Rough figures, taken from calculations and perturbed at random.

The approximate DFT-HSE06 result for the transition level below conduction band (0/-1) of Al on Si's site in α-quartz SiO2 (P3221) is about 6.5 eV.
The approximate r2SCAN+rVV10 with HSE06 band edges functional places the conduction offset (film less substrate) for the NaHoS2(0001)/Cu2CdSiSe4(010) heterointerface (remark: 4f levels left out) at about 2.46 eV.
With approximate DFT-HSE06, the transition level above valence band (+1/0) for the Pt–O complex (Pt_Si–O_i) in diamond cubic silicon (No. 227) is about -0.02 eV.
For the segregation energy (from the interior of GaSb) of interfacial Ga-site Sc in the InAs/GaSb(001) heterostructure (1.33×10¹⁴ per cm²), approximate DFT-r2SCAN yields about -0.14 eV.
Note on the Si–vacancy complex (Si_Al–Vac_As) in zinc-blende aluminum arsenide (remark: Si_Al–v_As(-2) can rearrange into a lower defect; Si_Al–v_As can rearrange into a lower defect; at or just beyond a band edge in HSE06): transition level above valence band (-1/-2) with approximate DFT-HSE06 is about 1.61 eV.
For the rhodium Σ11(113) boundary hosting carbon in interstitial void no. 1, we find the approximate r2SCAN (Ansatz, relaxing) segregation energy per defect to be 0.3 eV.
Method: approximate DFT-r2SCAN; property: vacancy formation energy; structure: Vac_Ti-mediated Si_Ti diffusion in hcp titanium (No. 194); value: about 1.9 eV.
Here the work of separation for a film of YIr2(110) on GeSe(001) (remark: this method failed a lab check: work of separation) is given by approximate r2SCAN+rVV10 as about 2.7 J/m².
When the ZnO(000-1)–SrSi interface (remark: this method failed its lab check) is treated with approximate r2SCAN with HSE06 band edges, the hole barrier is 3.1 eV.
With approximate DFT-r2SCAN, the vacancy formation energy for Vac_Ir-mediated Co_Ir diffusion in fcc iridium (No. 225) is 1.98 eV.
The lowest energy found relative to the nearest pair (charge -2, 4.44 Å apart) for C on S's site next to Se on S's site in 2H-MoS2 (P63/mmc) (remark: C_S–Se_S(-2) has its parts in two layers), according to approximate DFT-r2SCAN, is about 0.29 eV.
System: the β-AlGaO3/β-Al0.75In0.25GaO3 heterojunction, strained to β-Ga2O3 (−201); functional: approximate dielectric-dependent hybrid+SOC; electron barrier from the first layer into the second: about -0.27 eV.
The approximate DFT-r2SCAN data give the conduction band offset (Si0.5Ge0.5 less Si) for the interface of Si0.5Ge0.5 on Si(001) (remark: the alloy is an ordered stand-in) as 0.2 eV.
Approximate r2SCAN+rVV10 with HSE06 band edges electron barrier from the lower sheet into the upper for a vertical WSi2N4/CdPSe3 heterostructure of monolayers: about 0.83 eV.
Property: binding energy (positive if they attract) (v_O(0) + v_O(+1) → v_O–v_O(+1)); system: an oxygen divacancy (Vac_O–Vac_O) in rhombohedral LAO; approximate PBE0 value: about 0.6 eV.
Approximate DFT-HSE06 puts the binding energy (positive if they attract) (Ge_Y(+1) + N_O(0) → Ge_Y–N_O(+1)) for the Ge–N complex (Ge_Y–N_O) in cubic yttria (No. 206) at about 1.35 eV.
The approximate DFT-HSE06 functional places the binding energy (positive if they attract) (between neutral defects) for Ta on Zr's site next to interstitial O in monoclinic ZrO2 (P21/c) at about 2.16 eV.
As for the Hf–Hf complex (Hf_La–Hf_La) in hexagonal lanthana (No. 164), the metastable transition level below conduction band (+2/+1) with approximate DFT-HSE06 comes out at about 0.50 eV.
